At the ML-r2SCAN+rVV10 level, a neutral Se vacancy in BiAsTeSe2 (space group R3m) (Se-rich) shows an E_form of 1.69 eV.
According to ML-DFT (r2SCAN), a neutral missing Au atom (VAu) in SrAg2Au (space group Cmcm) (Au-rich) has an E_form of 1.20 eV.